A fitted model's guesses for real and hypothetical materials (not calculations)

At the ML-r²SCAN and HSE06 level, Sr3NpO6 (Pnc2) shows an ε(0) of 12.0.
According to ML-DFT-r2SCAN, the BaCoZn6 (113) surface (P4/mmm) has an E_surf of 0.86 J/m2.
According to ML-r²SCAN, quasi-harmonic to first order, ErRh(BO3)2 (P-43m) has a r²SCAN orientation-averaged coefficient of linear thermal expansion at 300 K of 4.1 ppm/°C.
According to ML-DFT-r2SCAN, Ag4Pt2Si3 (P-1) has an unscreened plasma frequency of 4.32 eV.